# Neural-network predictions for known or invented materials (not calculations)

orthorhombic Sr₃GeO(100)/tetragonal Ba₂SnO₄(001) heterojunction / ML-r2SCAN+rVV10 with HSE06 band edges / barrier height for holes going from the film to the substrate 4.0 eV